amorphous Ga6Ge12S82 (at.%) by ML-HSE06 (remark: a learned potential made the glass) -> predicted gap without tail states 2.81 eV
amorphous Ge14Si25Te18Se43 (at.%) by ML-r2SCAN+D3 (remark: a learned potential made the glass) -> predicted gap without tail states 1.69 eV
amorphous Ga12Ge13As33Se42 (at.%) by ML-r2SCAN+D3 (remark: a learned potential made the glass) -> predicted gap without tail states 1.53 eV
amorphous Si0.77Ta0.23O1.591N0.349 by ML-HSE06 (remark: a learned potential made the glass) -> predicted gap with tail states 3.63 eV
amorphous Ta53La35Si12 oxide by ML-HSE06 (remark: a learned potential made the glass) -> predicted gap with tail states 5.03 eV
amorphous Ta46Si28La26 oxynitride with 29% N by ML-r2SCAN (remark: a learned potential made the glass) -> predicted gap with tail states 2.84 eV
amorphous (SiO2)0.667(SrO)0.258(La2O3)0.075 by ML-HSE06 (remark: a learned potential made the glass) -> predicted gap with tail states 5.61 eV
amorphous As21Te17S49Se13 by ML-r2SCAN+D3 (remark: a learned potential made the glass) -> predicted gap without tail states 1.53 eV
amorphous Y₂O₃-SiO₂ (48.5 mol% SiO₂, balance Y₂O₃) by ML-HSE06 (remark: a learned potential made the glass) -> predicted gap with tail states 5.42 eV
amorphous As78Y22 oxynitride with 12% N by ML-HSE06 (remark: a learned potential made the glass) -> predicted gap with tail states 3.94 eV
amorphous (SiO2)0.611(Y2O3)0.257(La2O3)0.132 by ML-r2SCAN (remark: a learned potential made the glass) -> predicted gap with tail states 4.54 eV
amorphous Ge53Sb8Se39 (at.%) by ML-r2SCAN+D3 (remark: a learned potential made the glass) -> predicted gap without tail states 1.27 eV